Crystal, Space group, Functional, Result
Ti3Al25, R-3m, ML-r²SCAN, estimated band-gap energy 0.00 eV
a-Sb₇Se₇₄S₁₉, -, an ML model of a learned potential, mass density (ρ) 3.92 g/cm³
Ce(001) on a LaAlO₃(11−20) (rhombohedral perovskite structure) substrate, -, ML-r2SCAN+rVV10 with HSE06 band edges, n-type SBH 0.87 eV
Sr₃Ca₃Cd₂Bi₄As₂, "P-1, No. 2", ML-r2SCAN+rVV10, hole effective mass 0.38 mₑ